Machine-learning estimates for real and hypothetical materials:

BiVO4(010) (C2/c) with a Cr(111) (Im-3m) overlayer was studied in ML-r2SCAN+rVV10 (remark: this method failed a lab check), where its interfacial work of separation equals 2.38 J/m^2.